Machine-learned estimates follow: all values approximate what the named method would give, and none is a calculation or measurement. Some random noise has been added.

In the surrogate HSE06 description of a tantalum–carbon defect pair (Ta$_{\mathrm{Ge}}$–C$_{\mathrm{Ge}}$) in diamond-cubic germanium (Fd-3m), the association energy (isolated defects minus complex) for neutral pair from neutral constituents is 1.6 eV.
In surrogate HSE06, the interstitial binding energy (relative to the existing neutral cluster and a distant neutral interstitial, positive if bound) associated with one Ni atom in an interstitial position added to a cluster of four Al substituted next to a vacancy in diamond-cubic Ge is 1.66 eV.
The surrogate HSE06 functional places the interstitial trapping energy (energy before capture minus energy after, neutral charge states throughout) for an interstitial Cl atom trapped by the dopant-decorated vacancy AlV in diamond-cubic Ge at about 2.3 eV.
With exchange and correlation described by surrogate HSE06, the pair binding energy for neutral defects (isolated defects minus complex) for interstitial Cu next to interstitial H in zinc-blende SiGe (F-43m, an ordered alloy) is 1.4 eV.
The surrogate HSE06 result for the binding energy Eb (neutral pair from neutral constituents, isolated defects minus complex) of Ru at an interstitial site adjacent to an In dopant on a Si site in zinc-blende SiGe (#216, an ordered alloy) is about 1.3 eV.
If you need the binding energy (positive if they attract) (between neutral defects) for the Nb-B pair (Nb_Ge–Bᵢ) in Ge, surrogate HSE06 gives 1.96 eV.
Using surrogate HSE06, we find that the binding energy of the added interstitial for a single F interstitial attached to a dopant-vacancy complex of composition B4V in Si (remark: all defects neutral) is 3.0 eV.
